Surrogate-model predictions

With surrogate r2SCAN+rVV10, we obtain for an Ag2F (01-11)/RuSe2 (100) stack (remark: this method failed a lab check: work of separation) an interface separation energy of 1.04 J m-2. Calculations on P63/mmc Zr3Al3C5(0001) on P63/mmc Tm(10-10) with surrogate r2SCAN+rVV10 yield an interface separation energy of 3.12 J m-2. With surrogate r2SCAN+rVV10, we obtain for rutile-structured MgF2 (110) with a Sb (0001) overlayer (remark: this method failed a lab check: a work of adhesion's change between two substrates) a work of interfacial separation per unit area of 0.25 J m-2. Calculations on a LiPb (11-20)/TiSi (001) stack with surrogate r2SCAN+rVV10 yield an interface separation energy of 1.34 J m-2. Calculations on a LaGa2 (0001)/TiSb2 (110) stack with surrogate r2SCAN+rVV10 yield an interface separation energy of 2.15 J m-2. Calculations on a TaO2 (100)/PdCu3 (110) stack with surrogate r2SCAN+rVV10 yield an interface separation energy of 1.01 J m-2. Calculations on rock salt-structured TaC (001) with a TiN (001) overlayer with surrogate r2SCAN+rVV10 (remark: this method has passed no lab check, and failed one on pairs that react) yield a work of interfacial separation per unit area of 1.3 J m-2. With surrogate r2SCAN+rVV10, we obtain for a ZrN (100)/HoNiSb (110) stack (remark: this method failed a lab check: work of separation) an interface separation energy of 1.77 J m-2. With surrogate r2SCAN+rVV10, we obtain for P4/mmm TaRu(111) on Im-3m W(100) an interface separation energy of 5.65 J m-2. Calculations on P63/mmc Pt2Si3(10-10) on Fm-3m PaAs(100) with surrogate r2SCAN+rVV10 yield an interface separation energy of 1.9 J m-2. Calculations on a ScB12 (111)/Te2O5 (001) stack with surrogate r2SCAN+rVV10 (remark: this method failed a lab check: work of separation) yield an interface separation energy of 3.19 J m-2. With surrogate r2SCAN+rVV10, we obtain for Pd-terminated delafossite-structured PdCoO2 (0001) with a Ca (111) overlayer (remark: this method has passed no lab check, and failed one on pairs that react) a work of interfacial separation per unit area of 3.45 J m-2. With surrogate r2SCAN+rVV10, we obtain for a Ti2O (0001)/Ti3Al (20-21) stack an interface separation energy of 4.45 J m-2. Calculations on a ScPt3 (100)/PaAs (100) stack with surrogate r2SCAN+rVV10 yield an interface separation energy of 3.86 J m-2. With surrogate r2SCAN+rVV10, we obtain for a CoAl (100)/TiB2 (10-12) stack an interface separation energy of 5.81 J m-2. With surrogate r2SCAN+rVV10, we obtain for a LaZn5 (11-21)/CdAs2O6 (10-10) stack (remark: this method failed a lab check: work of separation) an interface separation energy of 3.24 J m-2. With surrogate r2SCAN+rVV10, we obtain for a HoHg (110)/AlTi4N3 (0001) stack an interface separation energy of 3.18 J m-2. Calculations on P-6m2 NbN(10-11) on I41/amd Sn(100) with surrogate r2SCAN+rVV10 yield an interface separation energy of 2.75 J m-2. With surrogate r2SCAN+rVV10, we obtain for Pm-3n V3Ge(100) on P42/mcm AgTaF6(001) (remark: this method failed a lab check: work of separation) an interface separation energy of 1.46 J m-2. With surrogate r2SCAN+rVV10, we obtain for a Nd (0001)/Cu3PSe4 (010) stack (remark: this method failed a lab check: work of separation) an interface separation energy of 2.71 J m-2. With surrogate r2SCAN+rVV10, we obtain for Pm-3m SmRh(111) on P63/mcm Zr5Al3C(0001) an interface separation energy of 3.73 J m-2. Calculations on a CaAg (001)/Ti5Te4 (110) stack with surrogate r2SCAN+rVV10 yield an interface separation energy of 1.01 J m-2. Calculations on a PrCd (100)/Ni3Se2 (11-20) stack with surrogate r2SCAN+rVV10 yield an interface separation energy of 3.33 J m-2. Calculations on P21 HfZrO4(001) [ferroelectric hafnia (100)] on F-43m ZnTe(110) with surrogate r2SCAN+rVV10 yield an interface separation energy of 0.42 J m-2.